Learned estimates of DFT results for known or invented materials (not calculations)

Calculations on RbGd2AgS4 [Cmcm] with ML-HSE06 yield an electronic permittivity of 5.32.